Surrogate-model predictions for materials that may not exist (not first-principles results)

β-Al0.25In0.25Ga1.5O3/β-Al0.5In0.5GaO3 on β-In0.25Ga1.75O3(−201) by an ML model of a dielectric-dependent hybrid with spin–orbit coupling (remark: this method failed a lab check) → conduction-band offset (β-Al0.5In0.5GaO3 minus β-Al0.25In0.25Ga1.5O3) 0.07 eV